{"formula": "NaLi2Ca4Si3S6", "sg": "P-1", "case": "temperature: 300", "xc": "ML-r2SCAN+rVV10", "direction-averaged phonon thermal conductivity of the isotopically pure crystal at room temperature from the Boltzmann transport equation with r2SCAN [W/m·K]": 3.5}